RhGa₂Al (021) in Cmcm by ML-r2SCAN meta-GGA → NH₃ adsorption energy (r2SCAN) -0.9 eV
AcIrH4 in C2/c by ML-r2SCAN+rVV10 (remark: without LO-TO splitting) → highest Γ-point phonon frequency 2009 1/cm
K₂SnSeS₂ in C2/m by ML-r2SCAN+rVV10 → modulus of rigidity (G) 8 GPa
In₀.₄₃₇₅Al₀.₅₆₂₅As/In₀.₃₁₂₅Ga₀.₆₈₇₅P heterojunction, pseudomorphic on AlAs₀.₅₅Sb₀.₄₅(110) by ML-HSE06 + SOC (remark: this method failed a lab check) → conduction band discontinuity ΔEc (positive if higher in In₀.₃₁₂₅Ga₀.₆₈₇₅P) -0.3 eV
Zr(0001) in contact with ZnO(112̄0) by ML-r2SCAN+rVV10 with HSE06 band edges → n-SBH -0.2 eV
RbI₃ in Pnma, Se incorporated on the I sublattice (Se_I) by ML-r2SCAN+rVV10 with HSE06 band edges (remark: further charges may be stable) → (0/-) CTL above the VBM 1.2 eV
BaTi₂Si₄O₁₂ in C2/m by ML-r2SCAN+U → modulus of rigidity (G) 57 GPa
Sc₆SnP₂Se₃ in C2/m by ML-r2SCAN meta-GGA → estimated electronic band gap 0.0 eV